Approximate values: calculated results with some random noise added.

For the (Si_Y + Si_Y) complex in bixbyite Y2O3 (remark: the host may rearrange around Si_Y–Si_Y(+4)), approximate HSE06 gives the (+3/+4) transition level above the valence band as -0.03 eV.
For reference, the approximate r²SCAN ΔE_seg (AlAs bulk → interface) for Al- or Ga-site Ge at the AlAs-on-GaAs(001) interface (impurity sheet density 0.78×10¹⁴ cm⁻²) is about 0.01 eV.
For Sn in Ni at 400 K, we find the approximate r²SCAN free energy change per solute atom on segregation from the bulk to grain boundaries to be about -0.74 eV.
If approximate r²SCAN is used for the (V_Be + V_O) complex in alpha-BeO, the resulting E_bind (energy cost of separating the pair) for V_Be[−1] + V_O[+2] ⇌ (V_Be–V_O)[+1] is about 2.5 eV.
As for As substituting for Ge in plane 1 (site 2, 2 Ge and 2 Si neighbors) at the a-Ti0.50(Si,Ge)0.50/Si0.5Ge0.5 interface, sample 7, the change in electron barrier height (ΔΦ_B,n) with approximate r2SCAN (VASP, relaxed, k points: 4) comes out at -0.35 eV.
Approximate HSE06 ΔE_seg (In0.5Al0.5P bulk → interface) for Sb in place of P at the interface of In0.5Al0.5P on In0.5Ga0.5P(001) (1.55×10¹⁴ per cm²): about -0.1 eV.
The approximate r2SCAN+rVV10 functional places the separation work for CuPd(110) on WB(112) at 4.2 J m-2.
Checked the approximate r²SCAN (+3/+5) transition level above the valence band for N on O's site next to Ta on Hf's site in monoclinic HfO2 (P21/c) (remark: the host may rearrange around N_O–Ta_Hf(+5)) and got about 0.06 eV.
